These calculated values have been blurred a little, so none is exact.

[approximate HSE06+SOC] The Φ_Bn shift for P substituting for Si in the film (site 8, 4 Ti and 5 Si neighbors) of the amorphous Ti0.50Si0.50/Si contact (wide sample 4) is -0.06 eV.
With exchange and correlation described by approximate r2SCAN (VASP, relaxed), the Φ_Bn shift for the In dopant occupying Si site 2 in layer 2 of an amorphous Ni0.50(Si,Ge)0.50 contact to Si0.5Ge0.5 (2 Ge and 2 Si nearest neighbors, sample 1) is 0.2 eV.
What does approximate r2SCAN (VASP, relaxed) give for the Φ_Bn shift of the Se dopant occupying Si site 2 in layer 4 of an amorphous Ti0.50(Si,Ge)0.50 contact to Si0.5Ge0.5 (2 Ge and 2 Si nearest neighbors, sample 13)? -0.80 eV.
Approximate r2SCAN (VASP, relaxed) | sample 3 of the Si0.5Ge0.5/amorphous Ti0.62(Si,Ge)0.38 junction with P in place of Si at site 1 of plane 3 (coordination shell: 4 Si) | Φ_Bn shift | -0.42 eV
Within approximate r2SCAN (VASP, relaxed, force limit: 0.01), the Φ_Bn shift for Se replacing Si in atomic layer 3 of the interface between amorphous Ti0.50(Si,Ge)0.50 and Si0.5Ge0.5 (site 3, coordinated to 1 Ge and 3 Si, wide sample 3) comes to -0.3 eV.
The Φ_Bn shift that approximate r2SCAN (VASP, relaxed) assigns to Sb replacing Si in the amorphous Ti0.50(Si,Ge)0.50 contact film on Si0.5Ge0.5 (site 11, 7 Ti and 3 Si neighbors, wide sample 3) is -0.05 eV.
Entry for Sb for Ge in plane 4 (site 3, with 1 Ge and 3 Si as neighbours) at a contact of amorphous Ti0.50(Si,Ge)0.50 on Si0.5Ge0.5, sample 2: approximate r2SCAN (VASP, relaxed, spin orbit: False) Φ_Bn shift = about -0.52 eV.
Our approximate HSE06 (VASP, unrelaxed, k points: 4) estimate of the Φ_Bn shift for P_Si at the a-Co0.50Si0.50/Si contact (plane 4, site 3, 4 Si neighbours, sample 2) is about -1.05 eV.
For B in a void of the film (site 2, with 3 Ti, 2 Ge and 4 Si as neighbours) at a contact of amorphous Ti0.50(Si,Ge)0.50 on Si0.5Ge0.5, sample 16, approximate HSE06 (Ansatz, unrelaxed, k points: 2) gives the Φ_Bn shift as -0.24 eV.
